README: all listed values are machine-learned estimates of what the stated method would give and should not be cited as calculations or measurements. Some random noise has been added.

The ML-estimated HSE06 data give the defect-defect binding energy for the nearest-neighbour configuration of a single Co atom replacing Si and Y substituting for Si in SiGe, ordered as zinc blende (the real alloy is random) (remark: all defects neutral) as 0.8 eV.
Using ML-estimated HSE06, we find that the neutral binding energy (referenced to the two isolated neutral defects, positive if pairing is favoured) for a pair of adjacent defects in germanium comprising the Cl-on-Ge substitution and Nb on the Ge sublattice is 1.7 eV.
Here the association energy (energy released on pairing, with all species neutral) for the nearest-neighbour pair of a substitutional Pd atom and Mo at an interstitial site in Ge (Fd-3m) is given by ML-estimated HSE06 as about 1.8 eV.
Here the neutral-state binding energy for a substitutional La atom and the Co_i defect in adjacent positions in the Si lattice is given by ML-estimated HSE06 as about 2.5 eV.
If you need the pair dissociation energy (energy needed to split the neutral pair into isolated neutral defects) for Mn at an interstitial site and a single F atom replacing Ge on neighbouring sites in SiGe (F-43m), ML-estimated HSE06 gives about 2.3 eV.
For the complex formed when an extra Au atom between lattice sites joins a vacancy with three Sn on neighbouring lattice sites in Si (Fd-3m) (remark: all defects neutral), ML-estimated HSE06 gives the interstitial trapping energy as 3.8 eV.
With exchange and correlation described by ML-estimated HSE06, the interstitial-to-cluster binding energy for the Pd_i defect trapped by a monovacancy with three Sb substituted in its first shell in silicon (remark: all defects neutral) is 2.1 eV.
For the first-neighbour pair formed by Sc occupying one Si site and a single S atom replacing Si in Si (Fd-3m), the binding energy (drop in energy from two distant neutral defects to one neutral pair) at the ML-estimated HSE06 level of theory is about 2.6 eV.
In this work, the trap binding energy (last interstitial only, all species neutral, positive if trapped) for an extra Pt atom between lattice sites attached to a vacancy decorated with four Ga on adjacent substitutional sites in Si at the ML-estimated HSE06 level is about 3.11 eV.
Our ML-estimated HSE06 estimate of the binding energy (neutral pair relative to its separate neutral parts, positive if bound) for a substitutional Ni atom and the Cu_i defect in adjacent positions in the Ge (Fd-3m) lattice is 1.6 eV.
For the 1NN complex of a substitutional Bi atom with an interstitial Al atom in Si (Fd-3m) (remark: all defects neutral), we find the ML-estimated HSE06 binding energy to be -0.1 eV.
If you need the stepwise interstitial binding energy for a single F interstitial trapped by a complex of one vacancy and four P on adjoining lattice sites in Ge (remark: all defects neutral), ML-estimated HSE06 gives 1.0 eV.
For a monovacancy with two S substituted in its first shell in Si (Fd-3m) with a single S interstitial attached (remark: all defects neutral), we find the ML-estimated HSE06 binding energy of the added interstitial to be 4.28 eV.
In the ML-estimated HSE06 description of interstitial Ta with Co on the Ge sublattice as its nearest neighbour in SiGe (F-43m), the binding energy (neutral pair relative to its separate neutral parts, positive if bound) is 2.6 eV.
For SiGe with substitutional Nb on the Ge site sitting right next to substitutional N on the Si site, the pair binding energy (energy of the isolated neutral defects minus that of the neutral pair) at the ML-estimated HSE06 level of theory is about 2.58 eV.
Estimated defect-pair binding energy (all species neutral, positive for attraction) for Li on the Ge sublattice with a single Se atom replacing Ge as its nearest neighbour in Ge (ML-estimated HSE06): 2.6 eV.
The binding energy obtained with ML-estimated HSE06 for SiGe containing the C_Ge substitutional defect and the Ni_i defect as nearest neighbours (remark: all defects neutral) is about 0.5 eV.
The binding energy (neutral pair relative to its separate neutral parts, positive if bound) that ML-estimated HSE06 assigns to substitutional S on the Si site and one Y atom in place of a host Si atom in adjacent positions in the SiGe (F-43m) lattice is 1.8 eV.
